Machine-learning estimates, not calculations

Task: estimate the ML-predicted r2SCAN+rVV10 result for P-43m Cu3TaSe4(110) on Pnma MoO3(100).
Answer: work of separation 0.44 J/m²

Task: estimate the ML-predicted r2SCAN+rVV10 result for I4/mmm Sr4As2O(101) on Pnnm FeP2(001).
Answer: work of separation 1.54 J/m²

Q: What does ML-predicted r2SCAN+rVV10 give for rhombohedral B(01-12) covered by rhombohedral LiPb(10-11) (remark: this method failed a lab check: work of separation)?
A: The work of separation is 2.38 J/m².

Task: estimate the ML-predicted r2SCAN+rVV10 result for tetragonal BaTe2(112) covered by cubic GaAs(110).
Answer: work of separation 0.62 J/m²

Q: What does ML-predicted r2SCAN+rVV10 give for P4/mmm MnPt(110) on Fm-3m KI(100) (remark: this method failed a lab check: work of separation)?
A: The work of separation is 0.53 J/m².

Task: estimate the ML-predicted r2SCAN+rVV10 result for rhombohedral Ti5Al2C3(0001) covered by cubic CoSi(111).
Answer: work of separation 4.99 J/m²

Task: estimate the ML-predicted r2SCAN+rVV10 result for orthorhombic Ag2SO4(011) covered by monoclinic LaTaO4(100).
Answer: work of separation 1.18 J/m²

Q: What does ML-predicted r2SCAN+rVV10 give for cubic Rb2SnCl6(111) covered by orthorhombic Mo2C(101) (remark: this method failed a lab check: work of separation)?
A: The work of separation is 1.7 J/m².

Q: What does ML-predicted r2SCAN+rVV10 give for trigonal La2O2Se(0001) covered by monoclinic NbTe2(10-1) (remark: this method failed a lab check: work of separation)?
A: The work of separation is 0.35 J/m².

Q: What does ML-predicted r2SCAN+rVV10 give for tetragonal TiAl3(001) covered by hexagonal LiPd(10-11)?
A: The work of separation is 3.17 J/m².

Q: What does ML-predicted r2SCAN+rVV10 give for orthorhombic Ca3VN3(010) covered by rhombohedral Th3N4(0001)?
A: The work of separation is 1.13 J/m².

Q: What does ML-predicted r2SCAN+rVV10 give for rhombohedral RbNdSe2(0001) covered by trigonal CaMg2As2(0001)?
A: The work of separation is 0.29 J/m².

Task: estimate the ML-predicted r2SCAN+rVV10 result for cubic Cs2TeBr6(111) covered by tetragonal TiAl(101) (remark: this method failed a lab check: work of separation).
Answer: work of separation 1.13 J/m²

Task: estimate the ML-predicted r2SCAN+rVV10 result for rhombohedral AgInO2(01-12) covered by monoclinic Nb2Se3(10-1) (remark: this method failed a lab check: work of separation).
Answer: work of separation 0.75 J/m²

Task: estimate the ML-predicted r2SCAN+rVV10 result for P6/mmm LaCu2(10-11) on P63/mmc Zr(0001).
Answer: work of separation 2.73 J/m²

Q: What does ML-predicted r2SCAN+rVV10 give for I41/amd Sn(101) on R-3m RbTmS2(0001) (remark: this method failed a lab check: work of separation)?
A: The work of separation is 0.3 J/m².